# Output of a DFT surrogate for materials that may not exist

ML-r2SCAN+U predicts that AlSc$_{3}$GeS$_{3}$O$_{17}$ (R$\bar{3}$c) (remark: without LO-TO splitting) has a maximum zone-center phonon frequency (no LO-TO splitting) of 1178 1/cm.
ML-r2SCAN+rVV10 predicts that a film of tetragonal Ga$_{2}$Te$_{5}$(101) on hexagonal ZnS(10$\bar{1}$0) [4H polytype] (remark: this method failed a lab check) has a separation work of 0.50 J/m2.
ML-r2SCAN+rVV10 predicts that Zr$_{2}$HfO$_{6}$ (P$\bar{1}$) has an estimated energy band gap of 4.21 eV.
ML-r²SCAN gives Cr3Bi (Pm-3m) a plasma frequency of 3.30 eV.
ML-r²SCAN predicts that a-SiO$_{2}$ covered by crystalline ZrAlN$_{2}$ (remark: a learned potential made the glass) has an unrelaxed interfacial separation energy per unit area of 1.93 J/m2.
ML-r2SCAN+rVV10 gives a film of cubic LaB$_{6}$(111) on mullite-type Bi$_{2}$Al$_{4}$O$_{9}$(010) (remark: this method failed a lab check) a separation work of 0.62 J/m2.
ML-r²SCAN gives ZnMg$_{31}$O$_{32}$ (P4/mmm) (remark: without LO-TO splitting) a maximum zone-center phonon frequency (no LO-TO splitting) of 642 1/cm.
ML-HSE06 predicts that SnNi$_{7}$FeZr$_{2}$LuO$_{20}$ (P$\bar{1}$) has an estimated energy band gap of 1.31 eV.
ML-r2SCAN+rVV10 gives ZrSi2-type HfGe$_{2}$ (131) a surface formation energy of 1.42 J/m2.
ML-r²SCAN gives AlCo$_{6}$Ta$_{4}$Zr$_{2}$ (R$\bar{3}$m) a rigidity modulus of 91 GPa.
ML-r2SCAN+rVV10 predicts that YInMnTe$_{4}$ (P1) has an estimated energy band gap of 0.78 eV.
ML-r2SCAN with HSE06 band edges gives CoPt/InGaP$_{2}$(001) (remark: this method failed a lab check) a φ$_{Bn}$ of 0.88 eV.
ML-r²SCAN gives VBiO$_{4}$ (001) (Cmcm) (from the bulk band edges) an IP of 6.12 eV.
ML-HSE06 predicts that B on the S site in AlCd$_{2}$AgS$_{4}$ (I$\bar{4}$2m) (remark: further charges may be stable) has a trap level E$_{t}$ − E$_{v}$ (0/-) of 1.40 eV.
ML-r2SCAN+rVV10 with HSE06 band edges predicts that monolayer MoSi2N4 on Zn(0001) (remark: this method failed a lab check) has a φ$_{Bn}$ of 0.35 eV.
ML-r2SCAN+rVV10 predicts that melt-quenched amorphous 40.2SiO$_{2}$-18.3Al$_{2}$O$_{3}$-32ZrO$_{2}$-9.5TiO$_{2}$ (mol%) (remark: a learned potential made the glass) has a material density of 3.50 g/cm^3.
ML-r2SCAN+rVV10 with HSE06 band edges gives rhombohedral B$_{13}$C$_{2}$(01$\bar{1}$5) on a delafossite CuCrO$_{2}$(11$\bar{2}$0) substrate, coincidence cell 3 (remark: this method failed a lab check) a φ$_{Bn}$ of 1.66 eV.
ML-r²SCAN gives RhCeSi (001) (Pnma) a S adsorption energy (r2SCAN) of -2.95 eV.
ML-r²SCAN gives amorphous B83Zr10Si7 oxide (remark: a learned potential made the glass) a static dielectric constant ε$_{0}$ of 4.59.
ML-r2SCAN+rVV10 predicts that AlKTeS (Pna2$_{1}$) has a rigidity modulus of 11.5 GPa.
ML-r²SCAN predicts that the (Hf_Ir + Ir_Hf) defect complex in Ir$_{3}$HfTe (Pnma) (charge: 0) has a ΔE for site exchange of a nearby atom pair of 2.29 eV.
an ML model of a dielectric-dependent hybrid + SOC predicts that the interface of SrHfO$_{3}$ with LaScO$_{3}$, coherently strained to (001)-oriented AgNbO$_{3}$ (remark: this method failed a lab check) has an E$_{v}$(SrHfO$_{3}$) - E$_{v}$(LaScO$_{3}$) of -0.55 eV.
ML-DD-RSH-CAM predicts that Sn on the As site in CaAs$_{2}$O$_{6}$ (P$\bar{3}$1m) (remark: further charges may be stable) has a trap level E$_{t}$ − E$_{v}$ (0/-) of 2.84 eV.
ML-r²SCAN predicts that Sr$_{4}$SiNi$_{12}$Ge$_{11}$ (P1) has a plasma frequency of 3.02 eV.